ML-r2SCAN predicts that the (111) surface plane of Pt3Pd2BiGa5Y (space group P4/mmm, no. 123) has a surface energy γ of 0.97 J m-2.